Calculated results with some random noise added

Q: What does approximate HSE06 hybrid DFT give for a nearest-neighbor v_O–v_O pair in o-HfO2 (#29)?
A: The E_bind (> 0 is attractive) for neutral pair from neutral constituents is -0.23 eV.